MnS₂F₁₂ (P1̄), (001) slab, from the bulk band edges by ML-HSE06 => electron affinity 3.60 eV
Sr2HfSnN4 (P2/m), (10-1) surface, from the bulk band edges by ML-HSE06 => electron affinity 1.80 eV
Ba2C3 (Cmce), (010) surface, from the bulk band edges by ML-HSE06 => electron affinity 0.95 eV
B₂MgHfO₆ (P2₁/c), (010) slab, from the bulk band edges by ML-HSE06 => electron affinity 1.84 eV
Ti₃Si₇O₁₉ (Pca2₁), (010) slab, from the bulk band edges by ML-HSE06 => electron affinity 3.88 eV
KCr5Se8 (C2/m), (112) surface, from the bulk band edges by ML-r2SCAN => electron affinity 4.58 eV
Ba₂IrSbO₆ (Fm3̄m), (111) slab, from the bulk band edges by ML-r2SCAN+U => electron affinity 3.13 eV
Li₅MgSbTe₂ (P3m1), (101̄0) slab, from the bulk band edges by ML-r2SCAN => electron affinity 2.21 eV
strontium yttrium niobate (Fm3̄m), (311) slab, from the bulk band edges by ML-r2SCAN => electron affinity 1.62 eV
calcium tellurite (P4₁), (111) slab, from the bulk band edges by ML-HSE06 => electron affinity 1.89 eV
Ba₄InTaO₈ (Cmmm), (100) slab, from the bulk band edges by ML-r2SCAN => electron affinity 0.86 eV
YSb₃O₉ (Cmcm), (001) slab, from the bulk band edges by ML-HSE06 => electron affinity 3.53 eV